Predictions of a model fitted to DFT for known or invented materials

BaLaAgTe₂Se (space group #63) by ML-r2SCAN+rVV10 -> elastic modulus c66 30.9 GPa
La₂MnCo₃Rh₂ intermetallic (space group #139) by ML-r²SCAN -> elastic modulus c66 39.0 GPa
NaMgHgF₆ (sodium magnesium mercury fluoride) (space group #15) by ML-r2SCAN+U -> elastic modulus c66 21.6 GPa
MgAuGe₃ (magnesium gold germanide) (space group #107) by ML-r²SCAN -> elastic modulus c66 15.6 GPa
BaAuTe₂ (barium gold telluride) (space group #122) by ML-r2SCAN+rVV10 -> elastic modulus c66 15.9 GPa
Nd₅In₂O₁₀Cl (space group #1) by ML-r²SCAN -> elastic modulus c66 50.5 GPa
SrPtSnSi₂ (strontium platinum tin silicide) (space group #107) by ML-r²SCAN -> elastic modulus c66 39.8 GPa
CuInZrSe₄ (copper indium zirconium selenide) (space group #74) by ML-r²SCAN -> elastic modulus c66 18.3 GPa
Y₂CoMnTa₄ intermetallic (space group #38) by ML-r²SCAN -> elastic modulus c66 51.1 GPa
Sr₅Ca₂Al₁₀Zn₃Ag₁₀Pd₂ (space group #6) by ML-r²SCAN -> elastic modulus c66 29.2 GPa
Na₁₁RbO₃ (sodium rubidium oxide) (space group #31) by ML-r2SCAN+rVV10 -> elastic modulus c66 1.0 GPa
ScPt₂Al intermetallic (space group #123) by ML-r²SCAN -> elastic modulus c66 89.3 GPa
Ta₂Mn₄Nb₃Ni₄Sb₂Te₆ (space group #63) by ML-r²SCAN -> elastic modulus c66 27.9 GPa
AlSc₄Zn₅ intermetallic (space group #123) by ML-r²SCAN -> elastic modulus c66 84.0 GPa
TaFe₂Au₃ intermetallic (space group #123) by ML-r²SCAN -> elastic modulus c66 47.1 GPa
YIr₄Sr₆ intermetallic (space group #121) by ML-r²SCAN -> elastic modulus c66 19.0 GPa
Ba₂Y₃ZrV₂Zn₄ (space group #63) by ML-r²SCAN -> elastic modulus c66 23.8 GPa
Fe₂PtAl₃ intermetallic (space group #123) by ML-r²SCAN -> elastic modulus c66 109.8 GPa
Ba₅Sr₄In₇Ge₂Te (space group #123) by ML-r²SCAN -> elastic modulus c66 20.6 GPa
Mg₅Co₄V intermetallic (space group #123) by ML-r²SCAN -> elastic modulus c66 65.0 GPa
NbRh₄Zn₅ intermetallic (space group #65) by ML-r²SCAN -> elastic modulus c66 75.5 GPa
La₂WNiZn₄ intermetallic (space group #38) by ML-r²SCAN -> elastic modulus c66 55.2 GPa
YScRh₂Ga₄ intermetallic (space group #25) by ML-r²SCAN -> elastic modulus c66 64.5 GPa
Mn₃TaAu₁₂ intermetallic (space group #123) by ML-r²SCAN -> elastic modulus c66 39.2 GPa